IrSi/ZnO(000$\bar{1}$) was studied in ML-r²SCAN with HSE06 band edges (remark: this method failed a lab check), where its barrier height Φ$_{Bp}$ equals 2.34 eV.